Calculated results with some random noise added

Q: What does approximate HSE06 give for Al in place of one Ge atom next to substitutional Si on the Ge sublattice in quartz-type GeO2?
A: The energy gain upon Al_Ge(0) + Si_Ge(0) → Al_Ge–Si_Ge(0) is 0.14 eV.

Q: What does approximate HSE06 give for substitutional Ga on the In sublattice in bixbyite In2O3?
A: The +1/0 thermodynamic level (from VBM) is 0.63 eV.

Task: estimate the approximate HSE06 result for the Mg_Hf substitutional defect immediately neighbouring the H interstitial in HfO2 (Pca21) (remark: the host may rearrange around Mg_Hf–H_i(+1); the host may rearrange around Mg_Hf(0)).
Answer: energy released by the reaction Mg_Hf(0) + H_i(+1) → Mg_Hf–H_i(+1) 0.77 eV

Q: What does approximate HSE06 give for Hf atom at an interstitial site in charge state +3 in tetragonal SrTiO3 (unpaired electrons: 1)?
A: The energy barrier for diffusion (excluding formation) (in all three dimensions) is 2.99 eV.

Task: estimate the approximate HSE06 result for a single Mg atom replacing Hf paired with substitutional Sr on the Hf site at nearest-neighbour distance in HfZrO4 (Pc) (an ordered alloy) (remark: the host may rearrange around Mg_Hf–Sr_Hf(-2)).
Answer: transition level above valence band (-2/-4) 2.02 eV

Task: estimate the approximate HSE06 result for a vacancy of C next to interstitial H in zinc-blende SiC.
Answer: +1/0 level, VBM-referenced 2.68 eV

Q: What does approximate HSE06 give for Zn on In's site next to interstitial H in zinc-blende InP?
A: The Fermi-level-dependent binding energy at the valence band's top is 0.77 eV.

Q: What does approximate r2SCAN give for S migration by the interstitial mechanism in SnO (P4/nmm) (tetragonal, charge 0)?
A: The migration energy (within the (0 0 1) plane) is 1.04 eV.

Q: What does approximate HSE06 give for F substituting for O next to Sr replacing a Zr atom in m-ZrO2 (remark: the host may rearrange around F_O–Sr_Zr(+2); the host may rearrange around Sr_Zr(0))?
A: The defect-pair binding energy for F_O(+1) + Sr_Zr(0) + h⁺ → F_O–Sr_Zr(+2) is 0.87 eV.

Task: estimate the approximate HSE06 result for a complex of Re replacing a Mo atom and the Mo vacancy in bulk 2H-MoS2 (remark: the donor level of Re_Mo is probably too deep).
Answer: binding energy for all-neutral constituents 1.39 eV

Task: estimate the approximate HSE06 result for Be on C's site next to a vacancy of C in C (Fd-3m).
Answer: pair binding energy at total charge 0 5.12 eV

Task: estimate the approximate HSE06 result for the nearest-neighbour configuration of the Si_Al substitutional defect and Cl substituting for O in alpha-Al2O3 (R-3c).
Answer: charge-conserving binding energy for Cl_O(+1) + Si_Al(+1) → Cl_O–Si_Al(+2) -0.69 eV

Q: What does approximate HSE06 give for the P_Si substitutional defect with substitutional Mg on the Si site as its nearest neighbour in β-Si3N4 (P63/m)?
A: The binding energy when E_F lies at mid-gap is 1.31 eV.

Q: What does approximate HSE06 give for a complex of Ca at an Al site and a Hf atom occupying an Al site in wurtzite AlN?
A: The binding energy of the -1 complex is 0.2 eV.

Q: What does approximate HSE06 give for the +3 state of diffusing Cr interstitials in anatase TiO2 (unpaired electrons: 3)?
A: The migration energy (in all three dimensions) is 1.32 eV.

Q: What does approximate HSE06 give for the oxygen vacancy beside boron at a magnesium site in rock-salt MgO (remark: B_Mg–v_O can rearrange into a lower defect)?
A: The energy of the +3/+2 transition above the valence band top is 2.45 eV.

Task: estimate the approximate HSE06 result for Ga on Sn's site next to N on O's site in rutile SnO2 (P42/mnm) (remark: Ga_Sn–N_O(+3) has rearranged away from the named sites; N_O(+4) may not be converged; the host may rearrange around N_O(+4)).
Answer: binding energy (positive if they attract) (Ga_Sn(-1) + N_O(+4) → Ga_Sn–N_O(+3)) 4.07 eV

Task: estimate the approximate r2SCAN result for mobile interstitial Fe, q = +2 in SiO2 (α-quartz, unpaired electrons: 4).
Answer: migration barrier (along [0 0 1]) 0.15 eV